Estimated by a model fitted to DFT

crystal  theory  work of separation [J/m²]
P63/m Si3N4(11-20) on P212121 BaSiO3(001)  surrogate r2SCAN+rVV10  2.23
P6/mmm MgB2(0001) on Fm-3m Pt(111)  surrogate r2SCAN+rVV10  4.46